Estimated by a model fitted to DFT

We ran ML-estimated r²SCAN+rVV10 on a cubic LuRh2(111)/cubic ZrRu(110) stack and found that its W_sep is 4.33 J/m2. We ran ML-estimated r²SCAN+rVV10 on P63/mmc Sr(10-10) on R-3m Y2C(10-14) and found that its W_sep is 0.95 J/m2. When an orthorhombic VB(111)/orthorhombic Cu3Ge(001) stack is calculated with ML-estimated r²SCAN+rVV10, the W_sep is 3.29 J/m2. When a hexagonal NbN(10-10)/hexagonal YCu5(0001) stack is calculated with ML-estimated r²SCAN+rVV10, the W_sep is 2.81 J/m2. When Pbcn W2C(111) on Im-3m Nb(110) is calculated with ML-estimated r²SCAN+rVV10, the W_sep is 4.71 J/m2. When CoAl(110) on PtCoO2(01−12) (delafossite structure) is calculated with ML-estimated r²SCAN+rVV10 (remark: this method has passed no lab check, and failed one on pairs that react), the W_sep is 2.89 J/m2. We ran ML-estimated r²SCAN+rVV10 on a hexagonal VB2(10-11)/rhombohedral NiS(10-11) stack and found that its W_sep is 2.1 J/m2. When a tetragonal BaTiO3(100)/cubic TiPtGe(110) stack is calculated with ML-estimated r²SCAN+rVV10, the W_sep is 1.94 J/m2. When Pnma ZrPtGe(001) on I-4 Ni3P(110) is calculated with ML-estimated r²SCAN+rVV10, the W_sep is 2.81 J/m2. When a CsCl-type PrHg(110)/cubic AgCl(110) stack is calculated with ML-estimated r²SCAN+rVV10 (remark: this method failed a lab check: work of separation), the W_sep is 1.87 J/m2. We ran ML-estimated r²SCAN+rVV10 on an orthorhombic ScSi(010)/tetragonal Ba2HfS4(110) stack (remark: this method failed a lab check: work of separation) and found that its W_sep is 1.07 J/m2. We ran ML-estimated r²SCAN+rVV10 on a rhombohedral PtTe(0001)/rhombohedral InSe(0001) stack (remark: this method failed a lab check: work of separation) and found that its W_sep is 0.36 J/m2. We ran ML-estimated r²SCAN+rVV10 on a cubic YB6(111)/trigonal ZrTe2(0001) stack and found that its W_sep is 0.52 J/m2. When a fluorite-type NiSi2(111)/β-BaCu4S3(010) stack is calculated with ML-estimated r²SCAN+rVV10 (remark: this method failed a lab check: work of separation), the W_sep is 0.58 J/m2. When a β-Ta2N(0001)/cubic PbSe(100) stack is calculated with ML-estimated r²SCAN+rVV10 (remark: this method failed a lab check: work of separation), the W_sep is 2.65 J/m2. We ran ML-estimated r²SCAN+rVV10 on a trigonal Ta2C(01-11)/rhombohedral CaMgC2O6(21-34) stack (remark: this method failed a lab check: work of separation) and found that its W_sep is 1.09 J/m2.